Neural-network predictions for known or invented materials:

Within ML-DFT-r2SCAN, non-crystalline Si0.7Sr0.3O1.074N0.418 (remark: a learned potential made the glass) is found to have an energy of formation of -2.5 eV atom⁻¹.
Within ML-DFT-r2SCAN, amorphous Al41Pt31Y28 oxide (remark: a learned potential made the glass) is found to have an energy of formation of -2.8 eV atom⁻¹.
Within ML-DFT-r2SCAN, non-crystalline (Y2O3)0.49(Al2O3)0.36(Ga2O3)0.15 (remark: a learned potential made the glass) is found to have an energy of formation of -3.3 eV atom⁻¹.
Within ML-DFT-r2SCAN, non-crystalline (Al2O3)0.462(SiO2)0.394(Ta2O5)0.053(TiO2)0.091 (remark: a learned potential made the glass) is found to have an energy of formation of -3.1 eV atom⁻¹.
Within ML-DFT-r2SCAN, amorphous Mg48Si42Sc5Al5 oxide (remark: a learned potential made the glass) is found to have an energy of formation of -3.0 eV atom⁻¹.
amorphous Ga19Si12Se69 was studied in ML-r2SCAN+D3 (remark: a learned potential made the glass), where its energy of formation equals -0.4 eV atom⁻¹.
Within ML-DFT-r2SCAN, non-crystalline Al0.72Si0.28O1.172N0.312 (remark: a learned potential made the glass) is found to have an energy of formation of -2.6 eV atom⁻¹.
Within ML-DFT-r2SCAN, non-crystalline (TiO2)0.696(SiO2)0.217(Sc2O3)0.087 (remark: a learned potential made the glass) is found to have an energy of formation of -3.0 eV atom⁻¹.
Within ML-r2SCAN+D3, amorphous As30Se55S15 (remark: a learned potential made the glass) is found to have an energy of formation of 0.0 eV atom⁻¹.
non-crystalline Sb48Te52 (at.%) was studied in ML-r2SCAN+D3 (remark: a learned potential made the glass), where its energy of formation equals 0.0 eV atom⁻¹.
Within ML-DFT-r2SCAN, amorphous Si57Al36Y7 oxynitride with 22% N (remark: a learned potential made the glass) is found to have an energy of formation of -2.6 eV atom⁻¹.
Within ML-DFT-r2SCAN, non-crystalline Ti0.63Mg0.37O1.465N0.11 (remark: a learned potential made the glass) is found to have an energy of formation of -2.7 eV atom⁻¹.
Within ML-DFT-r2SCAN, non-crystalline (TiO2)0.55(SiO2)0.45 (remark: a learned potential made the glass) is found to have an energy of formation of -2.9 eV atom⁻¹.
non-crystalline Si0.68Sc0.32O0.939N0.601 was studied in ML-DFT-r2SCAN (remark: a learned potential made the glass), where its energy of formation equals -2.4 eV atom⁻¹.
Within ML-DFT-r2SCAN, non-crystalline (SrO)0.606(SiO2)0.33(Y2O3)0.064 (remark: a learned potential made the glass) is found to have an energy of formation of -3.2 eV atom⁻¹.
Within ML-DFT-r2SCAN, non-crystalline (Ga2O3)0.74(Sc2O3)0.22(Y2O3)0.04 (remark: a learned potential made the glass) is found to have an energy of formation of -2.6 eV atom⁻¹.
non-crystalline Si0.71Y0.29O1.719N0.09 was studied in ML-DFT-r2SCAN (remark: a learned potential made the glass), where its energy of formation equals -3.0 eV atom⁻¹.
amorphous Ta54Si46 oxynitride with 30% N was studied in ML-DFT-r2SCAN (remark: a learned potential made the glass), where its energy of formation equals -2.3 eV atom⁻¹.
non-crystalline As77Te15S8 (at.%) was studied in ML-r2SCAN+D3 (remark: a learned potential made the glass), where its energy of formation equals 0.1 eV atom⁻¹.
Within ML-r2SCAN+D3, non-crystalline Si19Sb9Te13Se59 (at.%) (remark: a learned potential made the glass) is found to have an energy of formation of -0.2 eV atom⁻¹.
Within ML-r2SCAN+D3, amorphous Sb33S46Se21 (remark: a learned potential made the glass) is found to have an energy of formation of -0.1 eV atom⁻¹.
Within ML-DFT-r2SCAN, amorphous Si84Al16 oxide (remark: a learned potential made the glass) is found to have an energy of formation of -2.9 eV atom⁻¹.
amorphous Si40Al35Sr25 oxide was studied in ML-DFT-r2SCAN (remark: a learned potential made the glass), where its energy of formation equals -3.1 eV atom⁻¹.
amorphous Mg60Al33Mo7 oxide was studied in ML-DFT-r2SCAN (remark: a learned potential made the glass), where its energy of formation equals -2.9 eV atom⁻¹.
non-crystalline (Al2O3)0.309(SiO2)0.529(Sc2O3)0.162 was studied in ML-DFT-r2SCAN (remark: a learned potential made the glass), where its energy of formation equals -3.2 eV atom⁻¹.
Within ML-r2SCAN+D3, non-crystalline Ga12Ge6As45Te37 (at.%) (remark: a learned potential made the glass) is found to have an energy of formation of 0.0 eV atom⁻¹.
Within ML-DFT-r2SCAN, non-crystalline (SiO2)0.726(Al2O3)0.21(La2O3)0.064 (remark: a learned potential made the glass) is found to have an energy of formation of -3.1 eV atom⁻¹.
Within ML-DFT-r2SCAN, non-crystalline Al0.5Si0.5O0.893N0.571 (remark: a learned potential made the glass) is found to have an energy of formation of -2.2 eV atom⁻¹.
Within ML-r2SCAN+D3, amorphous Ge38Sb14Te41Se7 (remark: a learned potential made the glass) is found to have an energy of formation of 0.0 eV atom⁻¹.
non-crystalline Si0.65Al0.35O1.26N0.376 was studied in ML-DFT-r2SCAN (remark: a learned potential made the glass), where its energy of formation equals -2.5 eV atom⁻¹.
non-crystalline Ge18Si28As11Te32Se11 (at.%) was studied in ML-r2SCAN+D3 (remark: a learned potential made the glass), where its energy of formation equals 0.0 eV atom⁻¹.
Within ML-DFT-r2SCAN, Si0.85Sr0.09La0.06OxNy glass (N/(N+O) = 0.08) (remark: a learned potential made the glass) is found to have an energy of formation of -2.8 eV atom⁻¹.